A fitted model's guesses for real and hypothetical materials (not first-principles results).

When the In$_x$Al$_{1-x}$As (x = 0.1875)/In$_{0.4375}$Ga$_{0.5625}$As$_{0.875}$P$_{0.125}$ heterojunction grown on GaAs(001) is calculated with ML-HSE06 + spin-orbit coupling (remark: this method failed a lab check), the electron barrier from the first layer into the second is -0.4 eV.

When the In$_x$Ga$_{1-x}$As (x = 0.1875)/Al$_{0.25}$Ga$_{0.75}$As$_{0.5625}$P$_{0.4375}$ heterojunction grown on GaAs(001) is calculated with ML-HSE06 + spin-orbit coupling (remark: this method failed a lab check), the electron barrier from the first layer into the second is 0.5 eV.